compound & space group & system & theory & remark & result \\
\hline
KBe2AsH2 & Cmcm, orthorhombic & - & ML-r2SCAN & - & formation energy from the elements -0.4 eV atom⁻¹ \\
Si1−xGex (x = 0.75)/Si1−xGex (x = 0.125) heterostructure grown on Si0.25Ge0.75(001) & - & - & ML-HSE06 + SOC & this method failed a lab check & conduction band lineup (Si0.875Ge0.125 measured from Si0.25Ge0.75) -0.6 eV \\
LaRhAs & P-62m, hexagonal & - & ML-r2SCAN & - & ωp 2.4 eV \\
SnFe6P2H18I4 & P21/c, monoclinic & (010) slab & ML-r2SCAN & - & IP 5.0 eV \\